Estimates for ideal, clean interfaces

With estimated r2SCAN+rVV10, we obtain for a cubic ZrN(100)/cubic Ir(110) junction an interfacial work of separation of 3.68 J/m2.
With estimated r2SCAN+rVV10, we obtain for a Ti(0001) coating on Co-ended CoSi(111) (remark: this method has passed no lab check, and failed one on pairs that react) an interfacial work of separation of 4.57 J/m2.
Calculations on P63/mmc Co(0001) on P213 RhSi(111) with estimated r2SCAN+rVV10 yield an interfacial work of separation of 3.66 J/m2.
Calculations on a B2 NdZn(110)/hexagonal Pt$_{2}$B(0001) junction with estimated r2SCAN+rVV10 yield an interfacial work of separation of 3.62 J/m2.
Calculations on a monoclinic Ta$_{2}$Se$_{3}$(10$\bar{1}$)/trigonal La$_{2}$O$_{3}$(0001) junction with estimated r2SCAN+rVV10 (remark: this method failed a lab check: work of separation) yield an interfacial work of separation of 0.57 J/m2.
With estimated r2SCAN+rVV10, we obtain for P4mm BaTiO3(100) on I4/mmm Ba2ZrS4(101) an interfacial work of separation of 0.83 J/m2.
Calculations on a hexagonal Tc(0001)/hexagonal WB$_{2}$(0001) junction with estimated r2SCAN+rVV10 yield an interfacial work of separation of 5.6 J/m2.
With estimated r2SCAN+rVV10, we obtain for P63/mmc Pt2B(10-10) on P6/mmm BaAg5(0001) an interfacial work of separation of 2.52 J/m2.
Calculations on a NaCl-type HgPo(110)/hexagonal BN(0001) junction with estimated r2SCAN+rVV10 (remark: this method failed a lab check: work of separation) yield an interfacial work of separation of 0.4 J/m2.
With estimated r2SCAN+rVV10, we obtain for Pmmn Cu3Sn(021) on P4/mmm CoPt(001) an interfacial work of separation of 3.49 J/m2.
Calculations on a hexagonal WN(0001)/B3 AlSb(111)A junction with estimated r2SCAN+rVV10 (remark: this method failed a lab check: work of separation) yield an interfacial work of separation of 3.14 J/m2.
With estimated r2SCAN+rVV10, we obtain for Pm-3m MgAg(110) on Fm-3m Pt(110) an interfacial work of separation of 3.74 J/m2.
Calculations on R-3m NiBr2(0001) on P3121 AlPO4(0001) with estimated r2SCAN+rVV10 yield an interfacial work of separation of 0.25 J/m2.
Calculations on a hexagonal Sr(10$\bar{1}$1)/orthorhombic FeB(001) junction with estimated r2SCAN+rVV10 yield an interfacial work of separation of 1.95 J/m2.
Calculations on an A15 Nb$_{3}$Au(100)/CaF2-type NiSi$_{2}$(110) junction with estimated r2SCAN+rVV10 yield an interfacial work of separation of 3.43 J/m2.
Calculations on a face-centered cubic Al(111)/monoclinic ScTaO$_{4}$(110) junction with estimated r2SCAN+rVV10 (remark: this method failed a lab check: work of separation) yield an interfacial work of separation of 0.8 J/m2.
With estimated r2SCAN+rVV10, we obtain for a cubic BaSnO$_{3}$(100)/monoclinic Gd$_{3}$BiO$_{3}$(100) junction an interfacial work of separation of 1.73 J/m2.
With estimated r2SCAN+rVV10, we obtain for an orthorhombic TiGe$_{2}$(111)/orthorhombic CaTi$_{2}$O$_{4}$(010) junction an interfacial work of separation of 1.63 J/m2.
Calculations on a fcc Cu(111)/tetragonal BaO$_{2}$(110) junction with estimated r2SCAN+rVV10 (remark: this method failed a lab check: work of separation) yield an interfacial work of separation of 0.68 J/m2.
With estimated r2SCAN+rVV10, we obtain for a cubic LuS(100)/orthorhombic antiperovskite Ba$_{3}$GeO(010) junction (remark: this method failed a lab check: work of separation) an interfacial work of separation of 0.91 J/m2.
With estimated r2SCAN+rVV10, we obtain for a tetragonal AlInAs$_{2}$(100) [zincblende (110)]/rhombohedral double perovskite Ba$_{2}$BiSbO$_{6}$(11$\bar{2}$0) junction an interfacial work of separation of 1.63 J/m2.
With estimated r2SCAN+rVV10, we obtain for a MgCu2-type ZrW$_{2}$(110)/cubic SrN$_{2}$O$_{6}$(110) junction (remark: this method failed a lab check: work of separation) an interfacial work of separation of 2.99 J/m2.
With estimated r2SCAN+rVV10, we obtain for a body-centered cubic Ta(110)/rhombohedral KNdTe$_{2}$(10$\bar{1}$1) junction (remark: this method failed a lab check: work of separation) an interfacial work of separation of 1.15 J/m2.
Calculations on P-6m2 NbN(10-12) on Pnma Sb2Se3(100) with estimated r2SCAN+rVV10 (remark: this method failed a lab check: work of separation) yield an interfacial work of separation of 2.82 J/m2.